Crystal & Symmetry & Theory & Absorption cross section per unit volume of a small sphere in water from 700 to 1350 nm [μm²/μm³] \\
\hline
calcium samarium hafnium nitride (CaSmHf3N5) & R3m, #160 & ML-r²SCAN & 13 \\
Zr-Ru-Zn compound Zr6RuZn5 & Cmmm, #65 & ML-r²SCAN & 3.8 \\
Y-Rh-Zn-Sn compound Y2Rh3ZnSn4 & P-4m2, #115 & ML-r²SCAN & 7.4 \\
DyNiInAu & F-43m & ML-r²SCAN & 4.6 \\
Sc-Pd compound Sc3Pd & P6_3/mmc, #194 & ML-r²SCAN & 6.2 \\
Co-Ni-Ir compound Co2Ni2Ir5 & C2/m, #12 & ML-r²SCAN & 2.1 \\
Zr-Ni-Sn compound Zr3NiSn3 & C2/m, #12 & ML-r²SCAN & 5.8 \\
Rh-Cu-Al compound Rh2CuAl4 & P4/mmm, #123 & ML-r²SCAN & 2.4 \\
La-Pt-Ni compound LaPtNi & P6_3/mmc, #194 & ML-r²SCAN & 4.5 \\
Sr2MgAl6 & P-3m1 & ML-r²SCAN & 4.4 \\
Ti11NiN8 & I4/mmm & ML-r²SCAN & 4.7 \\
Cr-Rh-In compound CrRh6In5 & Cmmm, #65 & ML-r²SCAN & 4.8 \\
scandium hafnium phosphide (ScHf5P6) & P3m1, #156 & ML-r²SCAN & 6.9 \\
SiBNiGa & F-43m & ML-r²SCAN & 5.1 \\
magnesium palladium nitride (MgPdN2) & P4/nmm, #129 & ML-r²SCAN & 9 \\
Rh2PoSb & Pmc21 & ML-r²SCAN & 4.7 \\
Li-Sr-Bi compound Li4Sr3Bi4 & Immm, #71 & ML-r2SCAN+rVV10 & 2.1 \\
Bi-Os compound BiOs & Pm-3m, #221 & ML-r²SCAN & 4.3 \\
titanium beryllium phosphide (Ti3BeP2) & Pnma, #62 & ML-r²SCAN & 5.1 \\
In-Sn-Bi compound In4Sn7Bi4 & I4/mmm, #139 & ML-r2SCAN+rVV10 & 1.5 \\
Ag2CaTeS4 & Imma, #74 & ML-r²SCAN & 2.6 \\
InCr4C2As & P-6m2, #187 & ML-r²SCAN & 4.2 \\
Zn-In-Al compound Zn2InAl2 & R3, #146 & ML-r²SCAN & 1.0 \\
Ti6IrC4 & I23 & ML-r²SCAN & 5.2 \\